Estimates from a network trained on simulations for materials that may not exist (not simulated directly):

Compound, Functional, Remark, Result
CdSe₁₋ₓTeₓ (x = 0.4375)/HgₓCd₁₋ₓSe (x = 0.1875) interface (substrate: CdTe(001)), ML-HSE06 + spin-orbit coupling, this method failed a lab check, CBO (Hg₀.₁₈₇₅Cd₀.₈₁₂₅Se relative to CdSe₀.₅₆₂₅Te₀.₄₃₇₅) -0.44 eV
MgS₁₋ₓSeₓ (x = 0.4375)/InₓGa₁₋ₓP (x = 0.9375) interface (substrate: InP(001)), ML-HSE06 + spin-orbit coupling, this method failed a lab check, CBO (In₀.₉₃₇₅Ga₀.₀₆₂₅P relative to MgS₀.₅₆₂₅Se₀.₄₃₇₅) -0.88 eV
GaAs/In₀.₇₅Ga₀.₂₅As₀.₆₂₅Sb₀.₃₇₅ interface (substrate: GaAs₀.₃₁₂₅Sb₀.₆₈₇₅(110)), ML-HSE06 + spin-orbit coupling, this method failed a lab check, CBO (In₀.₇₅Ga₀.₂₅As₀.₆₂₅Sb₀.₃₇₅ relative to GaAs) 0.19 eV
InP/AlₓGa₁₋ₓAs (x = 0.125) interface (substrate: GaP₀.₅₆₂₅Sb₀.₄₃₇₅(110)), ML-HSE06 + spin-orbit coupling, this method failed a lab check, CBO (Al₀.₁₂₅Ga₀.₈₇₅As relative to InP) 0.02 eV
GaAs/InₓAl₁₋ₓAs (x = 0.6875) interface (substrate: GaSb(001)), ML-HSE06 + spin-orbit coupling, this method failed a lab check, CBO (In₀.₆₈₇₅Al₀.₃₁₂₅As relative to GaAs) 0.21 eV
In0.3125Al0.375Ga0.3125As/In0.5625Al0.4375As on InP(001), ML-HSE06 + spin-orbit coupling, this method failed a lab check, CBO (In₀.₅₆₂₅Al₀.₄₃₇₅As relative to In₀.₃₁₂₅Al₀.₃₇₅Ga₀.₃₁₂₅As) 0.02 eV
In₀.₁₂₅Ga₀.₈₇₅As₀.₆₂₅Sb₀.₃₇₅/InₓAl₁₋ₓAs (x = 0.25) interface (substrate: InP(001)), ML-HSE06 + spin-orbit coupling, this method failed a lab check, CBO (In₀.₂₅Al₀.₇₅As relative to In₀.₁₂₅Ga₀.₈₇₅As₀.₆₂₅Sb₀.₃₇₅) 0.49 eV
Si0.78125Ge0.21875/Si0.125Ge0.875 on Ge(001), ML-HSE06 + spin-orbit coupling, this method failed a lab check, CBO (Si₀.₁₂₅Ge₀.₈₇₅ relative to Si₀.₇₈₁₂₅Ge₀.₂₁₈₇₅) 0.62 eV
InₓAl₁₋ₓAs (x = 0.375)/Cd₀.₈₁₂₅Mg₀.₁₈₇₅S₀.₅₆₂₅Se₀.₄₃₇₅ interface (substrate: In₀.₂₅Al₀.₇₅As(001)), ML-HSE06 + spin-orbit coupling, this method failed a lab check, CBO (Cd₀.₈₁₂₅Mg₀.₁₈₇₅S₀.₅₆₂₅Se₀.₄₃₇₅ relative to In₀.₃₇₅Al₀.₆₂₅As) -0.74 eV
GaAs₁₋ₓSbₓ (x = 0.5625)/In₀.₅₆₂₅Al₀.₄₃₇₅As₀.₈₁₂₅Sb₀.₁₈₇₅ interface (substrate: InP(001)), ML-HSE06 + spin-orbit coupling, this method failed a lab check, CBO (In₀.₅₆₂₅Al₀.₄₃₇₅As₀.₈₁₂₅Sb₀.₁₈₇₅ relative to GaAs₀.₄₃₇₅Sb₀.₅₆₂₅) -0.07 eV
In0.625Al0.375As0.375Sb0.625/Al0.8125Ga0.1875Sb on InAs(001), ML-HSE06 + spin-orbit coupling, this method failed a lab check, CBO (Al₀.₈₁₂₅Ga₀.₁₈₇₅Sb relative to In₀.₆₂₅Al₀.₃₇₅As₀.₃₇₅Sb₀.₆₂₅) 0.55 eV
In0.375Ga0.625P/Al0.9375Ga0.0625As on In0.5625Al0.4375As(110), ML-HSE06 + spin-orbit coupling, this method failed a lab check, CBO (Al₀.₉₃₇₅Ga₀.₀₆₂₅As relative to In₀.₃₇₅Ga₀.₆₂₅P) 0.48 eV
In0.0625Al0.9375N/Al0.8125Ga0.1875N on Al0.5Ga0.5N(10−10), ML-HSE06 + spin-orbit coupling, this method failed a lab check, CBO (Al₀.₈₁₂₅Ga₀.₁₈₇₅N relative to In₀.₀₆₂₅Al₀.₉₃₇₅N) 0.09 eV
Si₁₋ₓGeₓ (x = 0.78125)/GaP₁₋ₓSbₓ (x = 0.5) interface (substrate: Si₀.₂₅Ge₀.₇₅(001)), ML-HSE06 + spin-orbit coupling, this method failed a lab check, CBO (GaP₀.₅Sb₀.₅ relative to Si₀.₂₁₈₇₅Ge₀.₇₈₁₂₅) 0.18 eV
AlAs0.3125Sb0.6875/In0.3125Ga0.6875Sb on InP0.5625Sb0.4375(110), ML-HSE06 + spin-orbit coupling, this method failed a lab check, CBO (In₀.₃₁₂₅Ga₀.₆₈₇₅Sb relative to AlAs₀.₃₁₂₅Sb₀.₆₈₇₅) -0.41 eV
AlₓGa₁₋ₓP (x = 0.1875)/AlₓGa₁₋ₓP (x = 0.3125) interface (substrate: AlAs(001)), ML-HSE06 + spin-orbit coupling, this method failed a lab check, CBO (Al₀.₃₁₂₅Ga₀.₆₈₇₅P relative to Al₀.₁₈₇₅Ga₀.₈₁₂₅P) -0.02 eV
Al0.375Ga0.625As0.625P0.375/GaAs0.8125Sb0.1875 on Si0.5Ge0.5(001), ML-HSE06 + spin-orbit coupling, this method failed a lab check, CBO (GaAs₀.₈₁₂₅Sb₀.₁₈₇₅ relative to Al₀.₃₇₅Ga₀.₆₂₅As₀.₆₂₅P₀.₃₇₅) -0.15 eV
AlAs₁₋ₓPₓ (x = 0.9375)/AlAs₁₋ₓPₓ (x = 0.8125) interface (substrate: GaAs(001)), ML-HSE06 + spin-orbit coupling, this method failed a lab check, CBO (AlAs₀.₁₈₇₅P₀.₈₁₂₅ relative to AlAs₀.₀₆₂₅P₀.₉₃₇₅) 0.04 eV
In₀.₁₂₅Al₀.₅Ga₀.₃₇₅Sb/In₀.₀₆₂₅Ga₀.₉₃₇₅As₀.₆₈₇₅Sb₀.₃₁₂₅ interface (substrate: InAs₀.₈₁₂₅P₀.₁₈₇₅(110)), ML-HSE06 + spin-orbit coupling, this method failed a lab check, CBO (In₀.₀₆₂₅Ga₀.₉₃₇₅As₀.₆₈₇₅Sb₀.₃₁₂₅ relative to In₀.₁₂₅Al₀.₅Ga₀.₃₇₅Sb) -0.98 eV
Hg0.125Cd0.875S0.125Te0.875/Cd0.5625Mg0.4375Te on InP(001), ML-HSE06 + spin-orbit coupling, this method failed a lab check, CBO (Cd₀.₅₆₂₅Mg₀.₄₃₇₅Te relative to Hg₀.₁₂₅Cd₀.₈₇₅S₀.₁₂₅Te₀.₈₇₅) 0.59 eV
InP₁₋ₓSbₓ (x = 0.3125)/AlAs₁₋ₓPₓ (x = 0.4375) interface (substrate: InAs(001)), ML-HSE06 + spin-orbit coupling, this method failed a lab check, CBO (AlAs₀.₅₆₂₅P₀.₄₃₇₅ relative to InP₀.₆₈₇₅Sb₀.₃₁₂₅) 0.21 eV
InP/Cd₀.₄₃₇₅Mg₀.₅₆₂₅S₀.₈₁₂₅Se₀.₁₈₇₅ interface (substrate: GaAs(001)), ML-HSE06 + spin-orbit coupling, this method failed a lab check, CBO (Cd₀.₄₃₇₅Mg₀.₅₆₂₅S₀.₈₁₂₅Se₀.₁₈₇₅ relative to InP) 0.20 eV
ZnSe₁₋ₓTeₓ (x = 0.625)/Al₀.₉₃₇₅Ga₀.₀₆₂₅As₀.₈₇₅P₀.₁₂₅ interface (substrate: GaAs(110)), ML-HSE06 + spin-orbit coupling, this method failed a lab check, CBO (Al₀.₉₃₇₅Ga₀.₀₆₂₅As₀.₈₇₅P₀.₁₂₅ relative to ZnSe₀.₃₇₅Te₀.₆₂₅) -0.20 eV
In₀.₃₁₂₅Ga₀.₆₈₇₅As₀.₁₈₇₅P₀.₈₁₂₅/GaAs interface (substrate: Ge(110)), ML-HSE06 + spin-orbit coupling, this method failed a lab check, CBO (GaAs relative to In₀.₃₁₂₅Ga₀.₆₈₇₅As₀.₁₈₇₅P₀.₈₁₂₅) -0.14 eV